Output of a DFT surrogate for possibly hypothetical materials (not first-principles results)

[ML-r2SCAN meta-GGA] Y2WO6 (yttrium oxytungstate) [Pca21], neutral O vacancy, O-rich: formation enthalpy = 5.56 eV